# Approximate values from a learned model for possibly hypothetical materials (not first-principles results)

We ran ML-DD-RSH-CAM on a Cs self-interstitial (Cs_i) in CsLu(CO3)2 (C2/c) (remark: further charges may be stable) and found that its ε(0/1+) − Ev is 7.4 eV. When a Ni-on-Th substitution (Ni_Th) in Rb4ThMo4O16 (C2/c) is calculated with ML-DD-RSH-CAM (remark: further charges may be stable), the ε(0/1+) − Ev is 1.9 eV. We ran ML-DD-RSH-CAM on P on Ca's site in CaHgSi2P4 (I-4) (remark: further charges may be stable) and found that its ε(0/1+) − Ev is 0.9 eV. We ran ML-HSE06 on a H-on-Te substitution (H_Te) in Sb2Te2Se (R-3m) (remark: further charges may be stable) and found that its ε(0/1+) − Ev is 0.3 eV. We ran ML-r²SCAN with HSE06 band edges on a Se-on-P substitution (Se_P) in Cu4SnP10 (R3m) (remark: further charges may be stable) and found that its ε(0/1+) − Ev is 1.0 eV. When a Mg-on-Cu substitution (Mg_Cu) in CuInS2 (copper indium sulfide) (I-42d) is calculated with ML-HSE06 (remark: further charges may be stable), the ε(0/1+) − Ev is 1.2 eV. When a vacancy on the Se sublattice (V_Se) in BeSe (beryllium selenide) (F-43m) is calculated with ML-r²SCAN with HSE06 band edges (remark: further charges may be stable), the ε(0/1+) − Ev is 2.0 eV. We ran ML-PBE0 on O on N's site in BN (P63/mmc) (remark: further charges may be stable) and found that its ε(0/1+) − Ev is 5.1 eV.